Surrogate-model predictions

surrogate HSE06 predicts that an interstitial C atom in the first coordination shell of interstitial H in HfO2 (space group Pca21) (remark: shallow levels aren't counted) has a thermodynamic +5/+3 level above the valence band of 2.84 eV.
ML-HSE06 predicts that the Mo_Ga-S_N complex in wurtzite GaN (remark: shallow levels aren't counted) has a +4/+3 charge-state transition energy above the VBM of 0.21 eV.
ML-HSE06 gives the Sb-on-Si substitution in the first coordination shell of a vacant Si site in α-quartz SiO2 (remark: shallow levels aren't counted) a ε(-3/-5) above the valence band maximum of 7.19 eV.
ML-predicted HSE06 predicts that the F_i-Li_i complex in β-Ga2O3 (remark: shallow levels aren't counted) has an energy of the +1/0 transition above the valence band top of 0.85 eV.
ML-predicted HSE06 predicts that Zr at a site normally held by Si paired with substitutional Zn on the Si site at nearest-neighbour distance in β-Si3N4 (space group P63/m) (remark: shallow levels aren't counted) has a transition level above valence band (-1/-2) of 1.54 eV.
ML-estimated HSE06 gives substitutional gold on the germanium sublattice next to substitutional carbon on the germanium sublattice in germanium (remark: shallow levels aren't counted) a transition level above valence band (0/-1) of 0.19 eV.